Estimates, from a fitted model

ML-estimated band-gap energy [eV]
Cu2ZnSn0.11Ge0.89S4 is 2.04
Fe0.29Ni0.71O is 2.91
AsFeSe3 is 0.78
NaNbAu2S4 is 2.04
LiEuSiS4 is 1.99
HfTe1.7V0.3WO9 is 2.67
P0.04N0.96 is 6.08
Fe1.984P0.0091Cl0.0004O3 is 2.19
Cs2Hg6O7 is 2.33
La4CdSb2S10 (Pbcm, no. 57) is 1.91
N0.6As0.4 is 2.51
MgSe0.35O0.65 is 4.95
K2BiP2S7 is 2.08
BeAg2SiS4 is 3.54
Li0.9Au0.1CdP is 1.18
MgNa2GeO4 (I-42m) is 4.96
Zn4P2O9 is 5.44
Ca2HfF2(SeO3)2 is 4.57
Bi0.6La0.4I (C2/m) is 0.91
BeGdAgAs2 is 0.64
Ba2As0.9Bi1.1Se5 is 1.15
ZnGa2SeS2.97O0.03 is 3.24
Ho4Te3Se4 (C2/m, no. 12) is 1.05
BaZrS1.12Se1.88 is 1.44